Nb₃SeBr₆Cl (P3m1); ML-r²SCAN+rVV10; vibrational free energy (50 K) 30.0 meV/atom
AgCd2InSe4 (Cc); ML-r²SCAN+rVV10; vibrational free energy (50 K) 20.5 meV/atom
Ir₂GeCoO₆ (R3̄); ML-r²SCAN+U; vibrational free energy (50 K) 71.3 meV/atom
Y₂CrO₆ (P4₂/mnm); ML-r²SCAN; vibrational free energy (50 K) 63.6 meV/atom